* hexagonal Y3Mg3Cu2Pt in P-62m, hexagonal: ML-r2SCAN interband part of Im ε(ω) at a photon energy of 0.75 eV 47.6
* amorphous Si49Ca31Co15Sn5 oxide: ML-r2SCAN+rVV10 (remark: a learned potential made the glass) cation coordination number (mean) 4.85
* hexagonal Ti5Si3N in P6_3/mcm, hexagonal: ML-r2SCAN perceptual lightness L* 76.3
* orthorhombic La8Ag3Cu2 in Cmmm, orthorhombic: ML-r2SCAN reflectivity (650 nm) 63.9 %